Estimated by a model fitted to DFT

α-quartz SiO2 in P3221, single Ca atom replacing Si adjacent to a vacant O site; ML-predicted HSE06; complex binding energy with E_F at the conduction band's bottom: 0.88 eV
wurtzite GaN, single N vacancy adjacent to substitutional Y on the Ga site; surrogate HSE06; stabilization energy of the pair in Y_Ga(0) + v_N(-1) → Y_Ga–v_N(-1): 0.94 eV
monoclinic HfO2 in P21/c, 1NN complex of substitutional Re on the Hf site with Mg on the Hf sublattice; ML-HSE06; binding energy at E_F = the conduction band's bottom: -0.89 eV
bixbyite In2O3 in Ia-3, complex of a Se_O substitution and an extra, interstitial Fe atom; estimated HSE06; complex binding energy with E_F at the conduction band's bottom: 0.16 eV